Estimated by a model fitted to DFT

Task: estimate the ML-predicted HSE06 result for Al replacing a Ga atom paired with a H interstitial in zinc-blende GaAs [F-43m] (remark: shallow levels aren't counted).
Answer: +1/-1 level relative to the VBM 0.83 eV

Task: estimate the ML-estimated HSE06 result for vanadium in an interstitial position neighboring carbon in an interstitial position in zincite (zinc(II) oxide) (remark: shallow levels aren't counted).
Answer: (2+/+) thermodynamic transition level above the valence band edge 1.75 eV

Q: What does estimated HSE06 give for a vacancy on the Si site beside Zn replacing a Si atom in β-Si3N4 (remark: shallow levels aren't counted)?
A: The ε(-3/-4) − E_V is 2.57 eV.

Q: What does ML-HSE06 give for a nearest-neighbor pair of a V_Hf vacancy and silver substituting for silicon in zircon-type HfSiO4 (remark: shallow levels aren't counted)?
A: The location of ε(-1/-3) above the valence band edge is 2.25 eV.

Q: What does estimated HSE06 give for F on O's site next to Mg on Si's site in orthorhombic Si2N2O (remark: shallow levels aren't counted)?
A: The ε(+1/0) above the valence band maximum is 0.58 eV.

Q: What does estimated HSE06 give for a nearest-neighbor pair of a missing nitrogen atom and niobium in place of one aluminum atom in wurtzite AlN [P63mc] (remark: shallow levels aren't counted)?
A: The +2/+1 level, VBM-referenced is 2.55 eV.

Task: estimate the ML-HSE06 result for a complex of calcium replacing a tin atom and tellurium on the oxygen site in rutile SnO2 [P42/mnm] (remark: shallow levels aren't counted).
Answer: location of ε(0/-1) above the valence band edge 2.16 eV

Task: estimate the ML-HSE06 result for Mg occupying one Hf site paired with Li substituting for Hf at nearest-neighbour distance in monoclinic HfO2 (remark: shallow levels aren't counted).
Answer: -3/-5 level relative to the VBM 2.49 eV